{"formula": "TlSb3O8", "sg": "P-3", "xc": "ML-HSE", "electronic permittivity": 3.6}
{"formula": "Cs6BaSn4Bi4Au8", "sg": "P-1", "xc": "ML-r²SCAN", "electronic permittivity by r2SCAN": 11}
{"formula": "LaAuO", "sg": "P4/nmm", "xc": "ML-PBE0", "electronic permittivity": 12}
{"formula": "Mg4V2O9", "sg": "P-3c1", "xc": "ML-HSE", "electronic permittivity": 4.2}
{"formula": "MgO6H12I8", "sg": "P-1", "xc": "ML-HSE", "electronic permittivity": 4.3}
{"formula": "TmP5", "sg": "P21/m", "xc": "ML-HSE", "electronic permittivity": 11}
{"formula": "K6Nd2Re4O19", "sg": "P1", "xc": "ML-r²SCAN0", "electronic permittivity": 3.4}
{"formula": "Li5Ca6H21Pt3Rh2", "sg": "I4/mcm", "xc": "ML-r²SCAN", "electronic permittivity": 6.9}
{"formula": "Nd2FeAlO6", "sg": "R-3", "xc": "ML-r²SCAN+U and HSE06", "electronic permittivity": 4.6}
{"formula": "BaAgF6", "sg": "P-1", "xc": "ML-r²SCAN", "electronic permittivity": 3.9}
{"formula": "Cs7RbRh4F24", "sg": "P4bm", "xc": "ML-HSE", "electronic permittivity": 2.3}
{"formula": "CaIrO4", "sg": "Pbcm", "xc": "ML-HSE", "electronic permittivity": 11}
{"formula": "Ba2BiAlTe3Se2", "sg": "P21/c", "xc": "ML-r²SCAN", "electronic permittivity by r2SCAN": 7.6}
{"formula": "ordered Cd0.125Zn0.875O", "sg": "P3m1", "xc": "ML-r²SCAN", "electronic permittivity": 4.7}
{"formula": "Ca2Ti4O9F2", "sg": "C2/m", "xc": "ML-r²SCAN", "electronic permittivity": 4.4}
{"formula": "B3TaN4", "sg": "P6_3mc", "xc": "ML-r²SCAN", "electronic permittivity by r2SCAN": 7.8}
{"formula": "Mn15Si17O48", "sg": "P1", "xc": "ML-HSE", "electronic permittivity": 3.0}
{"formula": "CdTa2O6", "sg": "R3", "xc": "ML-r²SCANh", "electronic permittivity": 4.8}
{"formula": "ordered Cd0.25Zn0.75S", "sg": "Amm2", "xc": "ML-r²SCAN and r²SCAN+rVV10", "electronic permittivity": 5.4}
{"formula": "Rb5Hf2F13", "sg": "C2/m", "xc": "ML-HSE", "electronic permittivity": 2.0}
{"formula": "KAl7Si2F30", "sg": "C2/c", "xc": "ML-HSE", "electronic permittivity": 1.9}
{"formula": "La3AlCrS7", "sg": "P21", "xc": "ML-r²SCAN", "electronic permittivity by r2SCAN": 6.6}
{"formula": "Na2S3", "sg": "Imm2", "xc": "ML-r²SCAN and r²SCAN+rVV10", "electronic permittivity": 4.2}
{"formula": "Ba2Ni(PO4)2", "sg": "P2_1/c", "xc": "ML-HSE", "electronic permittivity": 2.8}
{"formula": "CsTe", "sg": "P-6m2", "xc": "ML-r²SCAN and r²SCAN+rVV10", "electronic permittivity": 4.2}
{"formula": "Nd8Cr7OsO24", "sg": "P-1", "xc": "ML-PBEsol+U, on the structure from r²SCAN", "electronic permittivity": 6.6}
{"formula": "Ba3B6O11F2", "sg": "P2_1", "xc": "ML-HSE", "electronic permittivity": 2.7}
{"formula": "Sr(H2PO2)2", "sg": "C2/c", "xc": "ML-HSE", "electronic permittivity": 2.5}
{"formula": "BaHg3ZnTe5", "sg": "P2_12_12_1", "xc": "ML-r²SCANh", "electronic permittivity": 9}
{"formula": "Sn3TeSe8", "sg": "R-3m", "xc": "ML-r²SCAN and r²SCAN+rVV10", "electronic permittivity": 11}
{"formula": "CsCa3RuO6", "sg": "C2/m", "xc": "ML-r²SCAN and HSE06", "electronic permittivity": 4.1}
{"formula": "Ba(PF6)F", "sg": "Pmmn", "xc": "ML-HSE", "electronic permittivity": 2.0}